Estimated by a model fitted to DFT

ML-HSE06 run on monoclinic HfO2 in P21/c, complex formed by lithium at the hafnium position and molybdenum at the hafnium position finished: Eb for Li_Hf (q = -3) + Mo_Hf (q = -1) ⇌ (Li_Hf–Mo_Hf) (q = -4) (isolated defects minus complex) = -0.54 eV